{"formula": "non-crystalline Sn0.66Al0.23Ga0.06Zr0.05O1.86", "xc": "ML-r²SCAN+rVV10", "remark": "a learned potential made the glass", "density [g/cm³]": 5.90}
{"formula": "non-crystalline aluminum silicon hafnium oxynitride (Al0.41Si0.37Hf0.22O0.718N0.718)", "xc": "ML-r²SCAN+rVV10", "remark": "a learned potential made the glass", "density [g/cm³]": 4.82}